Surrogate-model predictions

At the surrogate hybrid DFT (HSE06) level, a pair made of a Si vacancy and P substituting for Si in 4H-silicon carbide (remark: shallow levels aren't counted) shows an ε(-/2-) − E_v of 2.32 eV.